Predictions of a model fitted to DFT for materials that may not exist.

Sr5Ge3 on AlN(0001)
functional: ML-r2SCAN
interface energy: 1.62 J/m²

NbAl₃/ZnTe(001) Schottky contact
functional: ML-r2SCAN
interface energy: 1.32 J/m²

Nb₃Pt/GaN(0001̄) Schottky contact
functional: ML-r2SCAN
interface energy: 0.90 J/m²

PtGe/diamond(001) Schottky contact
functional: ML-r2SCAN
interface energy: 4.21 J/m²

ScNiGa₂/ZnSe(110) Schottky contact
functional: ML-r2SCAN
interface energy: 0.08 J/m²

Re/6H-SiC(0001) Schottky contact
functional: ML-r2SCAN
interface energy: 1.92 J/m²

TiB/InAs(001) Schottky contact
functional: ML-r2SCAN
interface energy: 1.04 J/m²

CrB/InAs(001) Schottky contact
functional: ML-r2SCAN
interface energy: 2.07 J/m²

Sc₃RuC₄/BP(001) Schottky contact
functional: ML-r2SCAN
interface energy: 0.35 J/m²

Ti₃AlC₂/diamond(111) Schottky contact
functional: ML-r2SCAN
interface energy: 0.44 J/m²

Pt2Ga3 on AlGaN2(10-10)
functional: ML-r2SCAN
interface energy: 1.49 J/m²

YPd₃/c-BN(001) Schottky contact
functional: ML-r2SCAN
interface energy: 3.78 J/m²

Ca5Ag3 on CdTe(110)
functional: ML-r2SCAN
interface energy: -2.14 J/m²

VRh/β-Ga₂O₃(100) Schottky contact
functional: ML-r2SCAN
interface energy: 0.34 J/m²

Nb₃In/Si(111) Schottky contact
functional: ML-r2SCAN
interface energy: -0.03 J/m²

IrGe/AlN(0001̄) Schottky contact
functional: ML-r2SCAN
interface energy: 2.04 J/m²

WC/O-terminated diamond(111) Schottky contact
functional: ML-r2SCAN
interface energy: -2.44 J/m²

ZrN/GaP(001) Schottky contact
functional: ML-r2SCAN
interface energy: 1.43 J/m²

YPb₃/AlN(101̄0) Schottky contact
functional: ML-r2SCAN
interface energy: 1.22 J/m²

V₃Rh/CdTe(110) Schottky contact
functional: ML-r2SCAN
interface energy: 1.37 J/m²

V₂Ga₅/Cd₂SeTe(110) Schottky contact
functional: ML-r2SCAN
interface energy: 1.08 J/m²

CrPt₃/ZnS(001) Schottky contact
functional: ML-r2SCAN
interface energy: 1.33 J/m²

Pt₃Pb/AlAs(001) Schottky contact
functional: ML-r2SCAN
interface energy: -0.73 J/m²

TaB₂/diamond(001) Schottky contact
functional: ML-r2SCAN
interface energy: 4.09 J/m²

Ru₂P/AlN(0001̄) Schottky contact
functional: ML-r2SCAN
interface energy: 2.18 J/m²

TaGe₂/α-Ga₂O₃(0001) Schottky contact
functional: ML-r2SCAN
interface energy: 1.03 J/m²

Pd/ZnO(0001) Schottky contact
functional: ML-r2SCAN
interface energy: 1.33 J/m²

ErS/AlGaAs₂(001) Schottky contact
functional: ML-r2SCAN
interface energy: 0.18 J/m²

Zr₂Ag/Si(110) Schottky contact
functional: ML-r2SCAN
interface energy: -0.94 J/m²

LaIr₅/c-BN(110) Schottky contact
functional: ML-r2SCAN
interface energy: 3.12 J/m²

Sr₅Si₃/β-Ga₂O₃(001) Schottky contact
functional: ML-r2SCAN
interface energy: -2.48 J/m²

Er5Si3 on Si(001), with segregated P
functional: ML-r2SCAN
interface energy: 0.22 J/m²